# Machine-learning estimates (not calculations)

CdS₀.₃₁₂₅Se₀.₆₈₇₅–MgS₀.₄₃₇₅Te₀.₅₆₂₅ heterointerface grown on GaSb(110)
functional: ML-HSE06 with spin–orbit coupling
remark: this method failed a lab check
hole barrier from the first layer into the second: -0.12 eV

MgSrOS in P4/nmm
functional: ML-HSE06
predicted band gap: 4.07 eV